Values estimated by a neural network for real and hypothetical materials.

[ML-r2SCAN meta-GGA] BaYGe4N7 [P6_3mc]: optical polarizability = 25.3 Å³ per formula unit
[ML-HSE06 hybrid DFT] Sr3Pb2TiO9 [P-3m1]: optical polarizability = 28.5 Å³ per formula unit
[ML-r2SCAN meta-GGA] Sr6CdHf(AlO3)6 [R-3]: optical polarizability = 45.1 Å³ per formula unit
[ML-r2SCAN meta-GGA] H13C12SN5O7 [P-1]: optical polarizability = 36.9 Å³ per formula unit
[ML-HSE06 hybrid DFT] Ga2HfO5 [Cmcm]: optical polarizability = 10.6 Å³ per formula unit
[ML-r²SCAN+U and PBEsol+U] MnSn2O5 [Cmcm]: optical polarizability = 13.6 Å³ per formula unit
[ML-HSE06 hybrid DFT] V(SO3)F [P2_1/m]: optical polarizability = 7.8 Å³ per formula unit
[ML-HSE06 hybrid DFT] MnCr2TiO6 [R3]: optical polarizability = 14.7 Å³ per formula unit
[ML-r2SCAN meta-GGA] BaLa2WO7 [P2/c]: optical polarizability = 21.4 Å³ per formula unit
[ML-r2SCAN meta-GGA] SrCaAg2N2 [P-3m1]: optical polarizability = 18.2 Å³ per formula unit
[ML-r²SCAN and r²SCAN+rVV10] InPSe3Te [P1]: optical polarizability = 28.0 Å³ per formula unit
[ML-r²SCAN+U and HSE06] Ca2MnTiO6 [P2_1/c]: optical polarizability = 16.0 Å³ per formula unit
[ML-r²SCAN and PBEsol+U] Zn6Co3Ag6Se2S4O6 [P2_1/c]: optical polarizability = 55.3 Å³ per formula unit
[ML-r²SCAN+U and HSE06] K2WH2F8 [P21/c]: optical polarizability = 11.0 Å³ per formula unit
[ML-r²SCAN and r²SCAN+rVV10] C12H24Br2CdN6O7 [C2]: optical polarizability = 42.5 Å³ per formula unit
[ML-HSE06 hybrid DFT] Fe3B7O13Br [R3c]: optical polarizability = 21.9 Å³ per formula unit
[ML-r2SCAN meta-GGA] TmTaO4 [C2/c]: optical polarizability = 8.8 Å³ per formula unit
[ML-HSE06 hybrid DFT] LaGaNbO6 [P-1]: optical polarizability = 15.1 Å³ per formula unit
[ML-HSE06 hybrid DFT] Ca5Mg6Zn9O20 [Cm]: optical polarizability = 41.7 Å³ per formula unit
[ML-r2SCAN meta-GGA] RbNi(CO3)F [P-6c2]: optical polarizability = 7.9 Å³ per formula unit
[ML-HSE06 hybrid DFT] Cu2ZnSiO2S2 [Fmm2]: optical polarizability = 16.5 Å³ per formula unit
[ML-HSE06 hybrid DFT] CsTlSeO3 [P-3m1]: optical polarizability = 14.2 Å³ per formula unit
[ML-r2SCAN meta-GGA] Rb3Mo2O6F3 [P63/mmc]: optical polarizability = 20.6 Å³ per formula unit
[ML-r2SCAN meta-GGA] RbDy(CO3)2 [C2/c]: optical polarizability = 11.8 Å³ per formula unit
[ML-r²SCAN+U and HSE06] LiCoSe4O10 [Pnc2]: optical polarizability = 26.2 Å³ per formula unit
[ML-r²SCAN and r²SCAN+rVV10] AgCrTiS4 [Cm]: optical polarizability = 25.1 Å³ per formula unit
[ML-HSE06 hybrid DFT] Cs3CoCl5 [I4/mcm]: optical polarizability = 24.8 Å³ per formula unit
[ML-HSE06 hybrid DFT] Fr2BaNb2O7 [C2/m]: optical polarizability = 25.4 Å³ per formula unit
[ML-r2SCAN meta-GGA] SrCaMnTiO6 [Pc]: optical polarizability = 17.3 Å³ per formula unit
[ML-r²SCAN+U and HSE06] NiAlCrO4 [Fmmm]: optical polarizability = 8.1 Å³ per formula unit
[ML-r2SCAN meta-GGA] Mg2Be2AlSi7N13 [Cmce]: optical polarizability = 28.6 Å³ per formula unit
[ML-HSE06 hybrid DFT] NaLa(BH4)4 [Cmcm]: optical polarizability = 17.7 Å³ per formula unit